{"compound": "Cu₃AsS₃", "space_group": "P2₁2₁2₁", "method": "ML-HSE06", "predicted energy band gap [eV]": 1.95}
{"compound": "BHCuP₇", "space_group": "P2₁2₁2₁", "method": "ML-HSE06", "predicted energy band gap [eV]": 1.84}
{"compound": "Ti4Si", "space_group": "P-1", "method": "ML-HSE06", "predicted energy band gap [eV]": 0.00}
{"compound": "MgZnGe₂As₄", "space_group": "I4̄", "method": "an ML model of an optimally tuned hybrid with spin-orbit coupling", "predicted energy band gap [eV]": 1.24}
{"compound": "CaSiIrO₅", "space_group": "P6̄m2", "method": "ML-HSE06", "predicted energy band gap [eV]": 0.33}
{"compound": "AgNpO₃ (silver neptunium oxide)", "space_group": "P3̄m1", "method": "ML-HSE06", "predicted energy band gap [eV]": 2.51}
{"compound": "C₂₂H₂₀B₂F₈Zr₄", "space_group": "P1̄", "method": "ML-HSE06", "predicted energy band gap [eV]": 2.27}
{"compound": "BeIn2S4", "space_group": "P-3m1", "method": "ML-HSE06+D3", "predicted energy band gap [eV]": 1.61}
{"compound": "C₁₃H₁₆N₂S", "space_group": "P1̄", "method": "ML-DD-r²SCANH with spin-orbit coupling", "predicted energy band gap [eV]": 5.19}
{"compound": "TlScO₂ (thallium scandium oxide)", "space_group": "R3̄m", "method": "ML-HSE06", "predicted energy band gap [eV]": 1.37}
{"compound": "CaZrSiO₅", "space_group": "P1̄", "method": "an ML model of an optimally tuned hybrid with spin-orbit coupling", "predicted energy band gap [eV]": 7.47}
{"compound": "AgInTeS", "space_group": "I2₁2₁2₁", "method": "ML-HSE06", "predicted energy band gap [eV]": 1.12}
{"compound": "Li₆Pu₂O₇ (lithium plutonium oxide)", "space_group": "P1̄", "method": "ML-HSE06", "predicted energy band gap [eV]": 2.95}
{"compound": "ScAgGePbSe₆", "space_group": "R3m", "method": "ML-HSE06+D3", "predicted energy band gap [eV]": 0.00}
{"compound": "In₂SiW₈Se₁₂S₁₄", "space_group": "P3̄", "method": "ML-HSE06", "predicted energy band gap [eV]": 1.23}
{"compound": "ZnAl₂GeP₄", "space_group": "I4̄", "method": "ML-G0W0 with spin-orbit coupling", "predicted energy band gap [eV]": 2.14}
{"compound": "Mg-Ag-Hg compound Mg₃Ag₂Hg", "space_group": "P4/mmm", "method": "ML-HSE06", "predicted energy band gap [eV]": 0.00}
{"compound": "Sm₆O(TeO₃)₂", "space_group": "R3̄m", "method": "ML-DD-r²SCANH with spin-orbit coupling", "remark": "4f levels left out", "predicted energy band gap [eV]": 2.23}
{"compound": "Li₂Te (lithium telluride)", "space_group": "Fm3̄m", "method": "ML-HSE06", "predicted energy band gap [eV]": 3.25}
{"compound": "YMgSiO₄F", "space_group": "C2/c", "method": "ML-HSE06", "predicted energy band gap [eV]": 7.11}
{"compound": "KNaSrBr₄ (potassium sodium strontium bromide)", "space_group": "Imma", "method": "ML-HSE06", "predicted energy band gap [eV]": 5.46}
{"compound": "CaLaTi2O5N", "space_group": "Pc", "method": "ML-HSEsol", "predicted energy band gap [eV]": 3.00}
{"compound": "Mg₄InPSe₄", "space_group": "Pmn2₁", "method": "ML-HSE06", "predicted energy band gap [eV]": 2.43}
{"compound": "RaPbCl₂F₂", "space_group": "P4/nmm", "method": "ML-HSE06", "predicted energy band gap [eV]": 4.96}